Machine-learning estimates, not calculations

{"compound": "CuAu-I ordered InGaAs2", "system": "interstitial Fe next to interstitial Ga, an ordered alloy", "method": "estimated HSE06", "complex binding energy with E_F at the valence band's top [eV]": -0.39}
{"compound": "3C-SiC", "system": "nitrogen substituting for silicon beside substitutional beryllium on the silicon sublattice", "method": "estimated HSE06", "remark": "shallow levels aren't counted", "transition level above valence band (0/-1) [eV]": 0.84}
{"compound": "wurtzite GaN", "system": "C_N-Co_i pair", "method": "estimated HSE06", "binding energy for C_N(0) + Co_i(+2) → C_N–Co_i(+2) [eV]": 1.74}
{"compound": "Hf0.5Zr0.5O2 in hafnia's polar orthorhombic form, with Hf and Zr in alternate (001) planes", "system": "C on O's site next to Fe on Zr's site", "method": "ML-predicted HSE06", "pair binding energy at total charge +6 [eV]": 1.25}